Machine-learning estimates, not calculations

When the Ti-Pt pair (Ti_Si–Pt_Si) in elemental silicon-I is calculated with ML-HSE06, the binding energy (positive if they attract) (Pt_Si(0) + Ti_Si(0) → Pt_Si–Ti_Si(0)) is 0.58 eV.

When the Cl-Ba pair (Cl_O–Ba_Zr) in monoclinic zirconium(IV) oxide is calculated with surrogate HSE06, the binding energy (positive if they attract) (Fermi level at the conduction band's bottom) is 0.78 eV.

When the Cl-Fe pair (Cl_i–Fe_Ga) in monoclinic gallium sesquioxide is calculated with estimated HSE06, the binding energy (positive if they attract) (Fe_Ga(0) + Cl_i(-1) → Fe_Ga–Cl_i(-1)) is 0.52 eV.

We ran ML-HSE06 on B on C's site next to Pd on Si's site in 4H-SiC (P63mc) and found that its binding energy (positive if they attract) (B_C(-1) + Pd_Si(-1) → B_C–Pd_Si(-2)) is -0.32 eV.

We ran surrogate HSE06 on the Ni-N pair (Ni_i–N_O) in m-hafnium(IV) oxide and found that its binding energy (positive if they attract) (N_O(0) + Ni_i(+2) → N_O–Ni_i(+2)) is 1.2 eV.

When the Li-C pair (Li_Al–C_O) in sapphire (aluminum(III) oxide) is calculated with ML-HSE06, the binding energy (positive if they attract) (C_O(+4) + Li_Al(-1) → C_O–Li_Al(+3)) is 5.06 eV.

When the Na-S pair (Na_i–S_C) in C (carbon) (Fd-3m) is calculated with ML-estimated HSE06, the binding energy (positive if they attract) (S_C(+1) + Na_i(+1) → S_C–Na_i(+2)) is -0.73 eV.

We ran estimated HSE06 on the Re-F pair (Re_Zn–F_O) in wurtzite zinc monoxide (P6_3mc) and found that its binding energy (positive if they attract) (between neutral defects) is -0.49 eV.

We ran ML-predicted HSE06 on the Zn-Nb pair (Zn_Ga–Nb_Ga) in wurtzite gallium mononitride and found that its binding energy (positive if they attract) (Fermi level at mid-gap) is 1.1 eV.

When the Ga-As pair (Ga_O–As_Si) in α-quartz silicon(IV) oxide (P3_221) is calculated with ML-HSE06, the binding energy (positive if they attract) (Fermi level at the valence band's top) is -0.58 eV.

We ran estimated HSE06 on the I-Al pair (I_Ge–Al_Ge) in zinc-blende Si0.5Ge0.5 (F-43m) (an ordered alloy) and found that its binding energy (positive if they attract) (Fermi level at the valence band's top) is 0.83 eV.

We ran estimated HSE06 on the P-K pair (P_As–K_Ga) in cubic gallium monoarsenide and found that its binding energy (positive if they attract) (K_Ga(0) + P_As(0) → K_Ga–P_As(0)) is 0.48 eV.